crystal; theory; remark; work of separation (WoS) [J/m²]
cubic Nb3Ge(110) with an orthorhombic Cu2SnTe3(010) overlayer; ML-r²SCAN+rVV10; this method failed a lab check; 2.9